These calculated values have been blurred a little, so none is exact

According to approximate HSE06, a defect pair of a Sn-on-Hf substitution and H at an interstitial site in monoclinic HfO<sub>2</sub> has an E<sub>b</sub> (isolated defects minus complex) for Sn<sub>Hf</sub><sup>0</sup> + H<sub>i</sub><sup>+1</sup> → (Sn<sub>Hf</sub>-H<sub>i</sub>)<sup>+1</sup> of 0.42 eV.